Machine-learning estimates

compound	symmetry	method	reflectivity at 450 nm [%]
La3Bi2B6Sb2Pd23	Pm, no. 6	ML-r2SCAN meta-GGA	47.8
Hf2Ni2Au2InO	P-4m2, no. 115	ML-r2SCAN meta-GGA	45.6